Surrogate-model predictions

{"formula": "ScS(100) (Fm-3m) on top of In2S3(001) (I41/amd)", "xc": "ML-r2SCAN+rVV10", "remark": "this method failed a lab check: work of separation", "work per unit area to separate the interface into two free surfaces [J m⁻²]": 1.25}
{"formula": "Ti2InN(0001) (P63/mmc) on top of TaN(100) (Fm-3m)", "xc": "ML-r2SCAN+rVV10", "work per unit area to separate the interface into two free surfaces [J m⁻²]": 4.12}
{"formula": "Ti5Al2C3(0001) (R-3m) on top of Ba2OTe(001) (P4/nmm)", "xc": "ML-r2SCAN+rVV10", "remark": "this method failed a lab check: work of separation", "work per unit area to separate the interface into two free surfaces [J m⁻²]": 1}
{"formula": "K(110)/CaSnO3(001) interface", "xc": "ML-r2SCAN+rVV10", "remark": "this method failed a lab check: a work of adhesion's change between two substrates", "reversible work per unit area to separate the interface into two free surfaces [J m⁻²]": 1.11}
{"formula": "Ti5Si4(001) (P41212) on top of Pd3Sn(111) (Pm-3m)", "xc": "ML-r2SCAN+rVV10", "work per unit area to separate the interface into two free surfaces [J m⁻²]": 3.16}
{"formula": "LaZn(110) (Pm-3m) on top of Hf3Te2(001) (I4/mmm)", "xc": "ML-r2SCAN+rVV10", "work per unit area to separate the interface into two free surfaces [J m⁻²]": 1.11}
{"formula": "P4/nmm SmSF(001) on Pnma YScO3(100)", "xc": "ML-r2SCAN+rVV10", "work per unit area to separate the interface into two free surfaces [J m⁻²]": 1}
{"formula": "BeO(11-20) (P63mc) on top of SnNb2O6(100) (C2/c)", "xc": "ML-r2SCAN+rVV10", "work per unit area to separate the interface into two free surfaces [J m⁻²]": 0.21}